Estimates, from a fitted model

For each compound: ML-estimated band gap [eV]; ML-estimated room-temperature thermal conductivity [W/(m K)]; ML-estimated formation enthalpy [eV per atom]; ML-estimated highest phonon frequency [cm⁻¹]; ML-estimated bulk modulus B [GPa]
Cs2Cd3Sn2Se8 is 2.0 0.56 -0.80 250 18.1
Bi13 K9 Se24 is 0.8 0.77 -0.68 160 33.9
Ag1 Ir1 Se4 Te1 is 0.79 0.8 -0.27 240 50
Pb0.75Cu0.25O is 1.4 2.4 -1.0 540 36.7
CdS₀.₀₂Te₀.₉₈ (F4̄3m) is 1.5 3.5 -0.51 190 42.0
Ba₀.₇₂Pb₀.₂₈S is 2.2 0.9 -1.9 240 43.4
Ge2 H1 N3 is 3.9 22 -0.28 1700 104
Mg₀.₉₂Ga₁.₂₅Fe₀.₇₅O₄ is 2.5 7.8 -2.3 730 177
Sr3Ho2(PS4)4 is 3.1 1.0 -1.3 580 38.3
Co₀.₆Ni₀.₄RuO₃ (R3̄) is 0.62 4.8 -1.2 670 200
Cu₃NbS₃.₇₅Se₀.₂₅ is 2.5 3.3 -0.71 430 43.9
Bi3 Cs1 O7 Pt1 is 1.8 1.0 -1.2 660 60
N3 Sb1 Sr2 is 1.8 4.1 -0.64 760 84
Li3 Na1 O2 (Ibam) is 6.1 7.0 -1.9 530 69
Cu1 H4 N2 is 3.1 2.3 -0.07 3200 20.2
F9 La1 O9 Si6 is 8.4 2.8 -3.4 1100 36.4